Estimates, from a fitted model

ML-estimated melting point [kelvin]
MgCeCs3Cl8: 977
Cu2Cs9As6Br31: 636
EuAgGe (P63/mmc): 1309
C2LuRh: 1948
Pb2Cr: 805
Ni17La2: 1554
KTcS4 (I41/a): 842
Na2Y2Tm2O7: 2022